A fitted model's guesses for known or invented materials (not simulated directly):

ML-HSE06 run on monoclinic AuSb2O6 [P2_1/c, No. 14] finished: mean electron effective mass = 0.64 m_e
ML-r2SCAN+rVV10 run on triclinic C15H8ClNO2 [P-1, No. 2] finished: mean electron effective mass = 6.4 m_e
ML-r2SCAN+rVV10 run on orthorhombic InAsS3 [Pnma, No. 62] finished: mean electron effective mass = 0.42 m_e
ML-r²SCAN run on monoclinic YIn2AlS6 [C2/c, No. 15] finished: mean electron effective mass = 0.63 m_e
ML-r²SCAN run on orthorhombic Y6Mg3In4N12 [Immm, No. 71] finished: mean electron effective mass = 0.265 m_e
ML-r2SCAN+rVV10 run on tetragonal TlGaAl2As4 [I-42m, No. 121] finished: mean electron effective mass = 0.112 m_e
ML-r2SCAN+rVV10 run on tetragonal ordered Cd0.5Zn0.5BeTe2 [I-4, No. 82] finished: mean electron effective mass = 0.39 m_e
ML-r2SCAN+U run on hexagonal Na2Ni5CoO12 [P6_3/m, No. 176] finished: mean electron effective mass = 3.8 m_e
ML-r²SCAN run on hexagonal YTa3O6 [P6_322, No. 182] finished: mean electron effective mass = 1.66 m_e
ML-r2SCAN+U run on rhombohedral Sr4CaMn2MoO12 [R3m, No. 160] finished: mean electron effective mass = 2.06 m_e
ML-r2SCAN+U run on triclinic TlMn(CO3)2 [P-1, No. 2] finished: mean electron effective mass = 8.6 m_e
ML-r²SCAN run on cubic Ge2MoO6 [P4_332, No. 212] finished: mean electron effective mass = 6.3 m_e